Predictions of a model fitted to DFT for materials that may not exist (not first-principles results):

Crystal & Method & Remark & Valence band offset ΔEv (positive if lower in the substrate) [eV] \\
\hline
SiSe2 (010)/ErNiSb (110) interface & ML-r²SCAN+rVV10 with HSE06 band edges & 4f levels left out & -1.80 \\
RbHoS2 (10-11)/WS2 (0001) interface, fit 2 & ML-r²SCAN+rVV10 with HSE06 band edges & 4f levels left out & -0.07 \\
Na2Se (111)/SrAl4O7 (100) interface & ML-r²SCAN+rVV10 with HSE06 band edges & - & 2.09 \\
MgO2H2 (0001)/CaO2H2 (0001) interface & ML-r²SCAN+rVV10 with HSE06 band edges & - & 0.12 \\
BaHfN2 (001)/SrTiO3 (100) interface & ML-r²SCAN+rVV10 with HSE06 band edges & - & 1.28 \\
HgI2 (001)/triclinic HfZrO4 (001) [baddeleyite (001)] interface & ML-r²SCAN+rVV10 with HSE06 band edges & - & 1.51 \\
Cmcm KCuO2(110) on P21/m V2O5(001) & ML-r²SCAN+rVV10 with HSE06 band edges & - & 1.38 \\
YTaO4 (001)/ScAl3N4 (010) [wurtzite (11-20)] interface & ML-r²SCAN+rVV10 with HSE06 band edges & - & -1.04 \\